# A fitted model's guesses for materials that may not exist (not first-principles results)

* Ag<sub>5</sub>SbS<sub>4</sub>(110) grown on germanium(100), lattice match 2: ML-r2SCAN+rVV10 with HSE06 band edges hole barrier from Ag<sub>5</sub>SbS<sub>4</sub> into Ge -1.01 eV
* R-3m Sr2NBr(0001) on Pnma SrCaSn(100): ML-r2SCAN+rVV10 with HSE06 band edges hole barrier from Sr<sub>2</sub>NBr into SrCaSn -2.48 eV